Compound & Symmetry & Case & Method & Remark & Result \\
\hline
SrSnO3/BaZrO3 heterostructure, pseudomorphic on BiAl0.25Sc0.75O3(001) & - & - & an ML model of a dielectric-dependent hybrid + SOC & this method failed a lab check & conduction-band edge of BaZrO$_3$ above that of SrSnO$_3$ 0.99 eV \\
monolayer PdS$_2$/PdBi$_2$ interface & - & - & ML-r2SCAN+rVV10 with HSE06 band edges & this method failed a lab check & electron injection barrier 0.40 eV \\
Se7 Y2 Zr2 & Fd$\bar{3}$m, #227 & - & ML-r2SCAN+U & - & enthalpy of formation -1.84 eV atom⁻¹ \\
Cu1 Te4 V2 & C2/m, #12 & - & ML-r2SCAN+rVV10 & - & enthalpy of formation -0.39 eV atom⁻¹ \\
Mo2 Na2 O7 & C2/m, #12 & - & ML-r2SCAN+rVV10 & - & bulk elastic modulus 40.7 GPa \\
La$_{0.6}$Ca$_{0.4}$O$_{1.3}$–monolayer MoS$_2$ interface & - & - & ML-r2SCAN with hybrid band edges & a learned potential made the glass; this method failed a lab check & conduction band offset (La$_{0.6}$Ca$_{0.4}$O$_{1.3}$ relative to MoS$_2$) 3.55 eV \\
Li3FeSi2O7 & P21 & (10-1) surface & ML-r2SCAN & - & E$_{vac}$ − E$_{VBM}$ 5.86 eV \\
Ge3 Ni1 Tb1 & Cmmm, #65 & - & ML-r2SCAN & - & bulk elastic modulus 110 GPa \\
Cu(001)/zircon-type ScPO$_4$(100) & - & - & ML-r2SCAN+rVV10 with HSE06 band edges & - & electron injection barrier 1.96 eV \\
O11 P2 Te3 & P$\bar{1}$, #2 & - & ML-r2SCAN and r2SCAN+rVV10 & - & ε(0) 16.1 \\
In$_x$Ga$_{1-x}$As (x = 0.0625)/AlAs$_{1-x}$Sb$_x$ (x = 0.1875) interface, pseudomorphic on InP(001) & - & - & ML-HSE06 + SOC & this method failed a lab check & valence-band edge of In$_{0.0625}$Ga$_{0.9375}$As above that of AlAs$_{0.8125}$Sb$_{0.1875}$ 0.38 eV \\
Br2 Cl1 K3 & P$\bar{3}$m1, #164 & calculated at 300 K & ML-r2SCAN+rVV10 & - & isotopically pure κ$_{ph}$ 1.38 W/m·K \\
Bi2 K3 Se30 Si6 Y9 & P2$_1$, #4 & - & ML-r2SCAN+rVV10 & - & hole mass 4.0 m0 \\
O3 Ru1 Y1 & P6$_3$cm, #185 & - & ML-r2SCAN+U & without LO-TO splitting & highest optical phonon frequency at Γ 698 cm^-1 \\
C$_{12}$H$_7$Cl$_4$NO$_2$S & P$\bar{1}$, #2 & (1 1 0) face, from the bulk band edges & ML-r2SCAN & - & E$_{vac}$ − E$_{VBM}$ 5.89 eV \\
monolayer PtS$_2$/Ir(110) interface & - & - & ML-r2SCAN+rVV10 with HSE06 band edges & this method failed a lab check & electron injection barrier 1.27 eV \\
amorphous Si86Al14 oxynitride with 32% N & - & - & ML-r2SCAN & a learned potential made the glass & E$_{form}$ -2.24 eV atom⁻¹ \\
Au$_{20}$B$_{16}$Ca$_{25}$Zr$_{39}$ amorphous alloy & - & - & ML-r2SCAN & a learned potential made the glass; the modulus is about 15% above a fully relaxed glass's & Young modulus 50.8 GPa \\
Cu3 Ni13 Os2 Tc6 & P6/mmm, #191 & - & ML-r2SCAN & - & enthalpy of formation 0.07 eV atom⁻¹ \\
amorphous Si73Mg16Ni11 oxide & - & - & ML-r2SCAN with HSE06's shift & a learned potential made the glass; this method failed a lab check & estimated Tauc optical gap 5.46 eV \\
Lu1 Na1 S2 & R$\bar{3}$m, #166 & - & ML-HSE06 & - & estimated E$_{gap}$ 3.29 eV \\
Sb(0001)/orthorhombic perovskite-type YAlO$_3$(100) & - & - & ML-r2SCAN+rVV10 with HSE06 band edges & - & electron injection barrier 3.80 eV \\
two-layer VNiTe$_5$ & - & - & ML-r2SCAN+rVV10 & this method failed a lab check & work of separation W$_{sep}$ 0.374 J m-2 \\
Br1 F3 Si1 & P2$_1$, #4 & - & ML-evGW0 & - & estimated E$_{gap}$ 10.01 eV \\